Output of a DFT surrogate for known or invented materials.

interface between Pb(001) and rock salt-type NaCl(110); ML-r2SCAN+rVV10 (remark: this method failed a lab check); work of separation (WoS) 0.26 J m⁻²
(100)-oriented Ba9Zn25Ga14Co4 surface [P4/mmm]; ML-DFT-r2SCAN; adsorption energy E_ads of N at the r2SCAN level -0.71 eV
Hg7InS6Cl5 [P-1]; ML-DFT-HSE06; estimated band-gap energy 2.67 eV
CaCdZnP2 [P3m1]; ML-DFT-r2SCAN; E_form -0.75 eV/atom
Hf2Pt2GaBi [I-42d]; ML-DFT-r2SCAN; hole eff. mass 0.77 m_0
Sr2BN2I [P21/m], (10-1) surface, from the bulk band edges; ML-DFT-HSE06; E_vac − E_VBM 5.03 eV
NaDyF4 [Pnma], (001) surface; ML-DFT-r2SCAN (remark: 4f levels left out); E_vac − E_VBM 8.32 eV
interface between Nb(110) and scheelite-type CaMoO4(112); ML-r2SCAN+rVV10 with HSE06 band edges; n-type SBH 0.57 eV
MgAuInS2 [P4mm], antisite indium on the magnesium sublattice, at the allowed chemical potentials that minimize its formation energy; ML-r2SCAN+rVV10 with HSE06 band edges (remark: further charges may be stable); defect formation energy at mid-gap 0.31 eV
ZnNiPdO4 [Imma]; ML-r2SCAN+U (remark: without LO-TO splitting); highest phonon wavenumber at q = 0 (without LO–TO splitting) 638 cm-1
Nb2Te3 bilayer; ML-r2SCAN+rVV10 (remark: this method failed a lab check); interlayer separation energy 0.369 J m⁻²
solid solution of iridium in aluminum at a temperature of 750 K; ML-DFT-r2SCAN; grain boundary segregation free energy -0.62 eV
amorphous Si76Ti24 oxide; ML-r2SCAN+rVV10 (remark: a learned potential made the glass); density 2.45 g/cm^3
solid solution of tungsten in aluminum at a temperature of 650 K; ML-DFT-r2SCAN; grain boundary segregation free energy -0.35 eV
cubic LiTl(110) on cubic GaP(110); ML-r2SCAN+rVV10 with HSE06 band edges (remark: this method failed a lab check); n-type SBH 1.29 eV
YFe15Ni3AsPt40 [R32]; ML-DFT-r2SCAN; E_form -0.28 eV/atom
(010)-oriented Nb3Zn10Mo3 surface [Cmcm]; ML-DFT-r2SCAN; work function 4.41 eV
AlTi2Co3 [P4/mmm]; ML-DFT-r2SCAN; E_form -0.48 eV/atom
Mg2Zn4In [P1]; ML-DFT-r2SCAN; Drude plasma frequency 5.43 eV
Sr6Zn5Ga [Immm]; ML-DFT-r2SCAN; Drude plasma frequency 4.10 eV
CHCuN7 [Cmm2], T = 300 K; ML-DFT-r2SCAN; lattice thermal conductivity κl in the absence of isotopic disorder 1.70 W/m·K
C6H4B2N2SeTl6 [C2/c]; ML-r2SCAN+rVV10; E_form -0.13 eV/atom
CaTiTeO6 [P312], nitrogen atom occupying an oxygen lattice site, at the allowed chemical potentials that minimize its formation energy; ML-r2SCAN with HSE06 band edges (remark: further charges may be stable); defect formation energy at mid-gap 4.60 eV
Pb(110)–monolayer BiOCl interface; ML-r2SCAN+rVV10; ideal work of separation (unrelaxed) 0.28 J m⁻²
Rb4AgNp3O12 [Im-3m]; ML-DFT-HSE06; estimated band-gap energy 2.59 eV
K4ThO4 [C2/m]; ML-DFT-r2SCAN; hole eff. mass 5.1 m_0
CoNiBiO [P4/nmm]; ML-DFT-r2SCAN; estimated band-gap energy 0.00 eV
Li4MnO3 [Cm]; ML-r2SCAN, quasi-harmonic to first order; average linear CTE at 300 K (r2SCAN) 18.3 ppm/K
Li5AsO [Pna21], at 300 K; ML-DFT-r2SCAN; lattice thermal conductivity κl in the absence of isotopic disorder 2.12 W/m·K
monolayer WSSe (S side down) on PdBi2; ML-r2SCAN+rVV10; ideal work of separation (unrelaxed) 0.35 J m⁻²
(100)-oriented Mn2OsAl surface [F-43m]; an ML model of the study of adsorption in HSE06+D4 (starting from r2SCAN+rVV10's structures); CO adsorption energy (HSE06+D4) -2.25 eV
amorphous Al0.8Sc0.2O1.5 on Si3Ge; ML-r2SCAN with hybrid band edges (remark: a learned potential made the glass; this method failed a lab check); conduction band offset (Al0.8Sc0.2O1.5 relative to Si3Ge) 2.02 eV